According to ML-r2SCAN, ScRu₂In (#123) has an intraband plasma frequency of 5.3 eV. According to ML-r2SCAN, UWAl₆ (#123) has an intraband plasma frequency of 2.4 eV. At the ML-r2SCAN level, Y₂RuP₁₀ (#55) shows an intraband plasma frequency of 1.3 eV. According to ML-r2SCAN, Ti₃Fe₁₆CuRh₈ (#166) has an intraband plasma frequency of 3.2 eV. At the ML-r2SCAN level, Sc₆TaAl₃ (#11) shows an intraband plasma frequency of 1.5 eV. According to ML-r2SCAN+rVV10, HgSnS (#67) has an intraband plasma frequency of 2.8 eV. According to ML-r2SCAN, Ru₂TaWO₈ (#44) has an intraband plasma frequency of 1.6 eV. At the ML-r2SCAN level, NaNb₃O₆F₃ (#5) shows an intraband plasma frequency of 2.7 eV. At the ML-r2SCAN level, Sr₅La₆MgGa₁₈Cu₄ (#115) shows an intraband plasma frequency of 2.6 eV. At the ML-r2SCAN level, BaLa₅In₄ (#123) shows an intraband plasma frequency of 2.4 eV. At the ML-r2SCAN level, Ta₄Cr₂FeNiC₆ (#99) shows a plasma energy ħω_p (r2SCAN) of 2.4 eV. According to ML-r2SCAN, Pu6Nb9V15Te10 (Pmm2) has an intraband plasma frequency of 1.3 eV. According to ML-r2SCAN, ordered Ag₂Se₂.₅S₀.₅ (#59) has an intraband plasma frequency of 2.8 eV. At the ML-r2SCAN level, NpB2 (P6/mmm) shows an intraband plasma frequency of 4.0 eV. According to ML-r2SCAN, BaSr₂DySi₂Ge₂ (#127) has an intraband plasma frequency of 1.9 eV. At the ML-r2SCAN level, ScZrCu₄Ga₂ (#187) shows an intraband plasma frequency of 4.0 eV. At the ML-r2SCAN level, CaPd₅Ga₂ (#139) shows an intraband plasma frequency of 4.2 eV. At the ML-r2SCAN level, Fe₃CoB₄ (#6) shows an intraband plasma frequency of 2.5 eV. According to ML-r2SCAN, W₃ZrRh₂ (#6) has an intraband plasma frequency of 4.3 eV. According to ML-r2SCAN, SrPd₃O₄ (#223) has an intraband plasma frequency of 1.0 eV. According to ML-r2SCAN, Hf₂Zr₃ZnN₅ (#164) has a plasma energy ħω_p (r2SCAN) of 4.1 eV. At the ML-r2SCAN+rVV10 level, CaLaSeS (#160) shows an intraband plasma frequency of 3.7 eV. At the ML-r2SCAN level, Nb₃Co₂Zn₃ (#64) shows an intraband plasma frequency of 2.7 eV. At the ML-r2SCAN level, Ni4Zn3Si (P4/mmm) shows an intraband plasma frequency of 5.8 eV.